Surrogate-model predictions

zinc-blende CdTe in F-43m, cubic, I hopping between interstitial positions, q = +1
functional: ML-estimated r2SCAN
migration barrier: 0.66 eV

3C-SiC in F-43m, cubic, vacancy-assisted diffusion of substitutional Hf on Si sites, q = 0
functional: surrogate r2SCAN
migration barrier: 5.12 eV

zinc-blende GaSb in F-43m, cubic, vacancy-assisted diffusion of substitutional Nb on Ga sites, q = +2
functional: ML-predicted HSE06
migration barrier: 1.88 eV

ZnTe in F-43m, Br migration by the vacancy mechanism, zinc-blende, on Te's site, paired with a vacancy of Te, charge +3
functional: ML-predicted r2SCAN
migration barrier: 1.4 eV

θ-Al2O3 in C2/m, monoclinic, Ge hopping between interstitial positions, q = -2
functional: ML-HSE06
migration barrier: 0.69 eV

YOF in R-3m, Pt migration by the interstitial mechanism, rhombohedral, charge 0
functional: estimated r2SCAN
migration barrier: 1.41 eV

InGaZnO4 in P2/m, W migration by the interstitial mechanism, ordered crystalline, charge +2
functional: estimated r2SCAN
migration barrier: 1.03 eV

ZrO2 in P42/nmc, Be migration by the vacancy mechanism, tetragonal, on Zr's site, paired with a vacancy of Zr, charge -6
functional: estimated HSE06
migration barrier: 2.23 eV

rutile GeO2 in P42/mnm, tetragonal, vacancy-assisted diffusion of substitutional I on O sites, q = +1
functional: ML-r2SCAN
migration barrier: 3.76 eV

zinc-blende GaP in F-43m, cubic, Ge hopping between interstitial positions, q = -2
functional: ML-estimated r2SCAN
migration barrier: 1.06 eV

LaAlO3 in R-3c, W migration by the interstitial mechanism, rhombohedral, charge +6
functional: estimated HSE06
migration barrier: 3.72 eV

orthorhombic Si2N2O in Cmc21, orthorhombic, Ga hopping between interstitial positions, q = 0
functional: ML-estimated HSE06
migration barrier: 0.7 eV

TiC in Fm-3m, Re migration by the vacancy mechanism, rock-salt, on Ti's site, paired with a vacancy of Ti
functional: surrogate r2SCAN
migration barrier: 5.19 eV

diamond-cubic C in Fd-3m, cubic, vacancy-assisted diffusion of substitutional Bi on C sites, q = -2
functional: ML-predicted r2SCAN
migration barrier: 9.5 eV

tetragonal SrTiO3 in I4/mcm, tetragonal, Zn hopping between interstitial positions, q = +3
functional: surrogate r2SCAN
migration barrier: 1.69 eV

garnet Y3Al5O12 in Ia-3d, cubic, W hopping between interstitial positions, q = +3
functional: ML-r2SCAN
migration barrier: 1.46 eV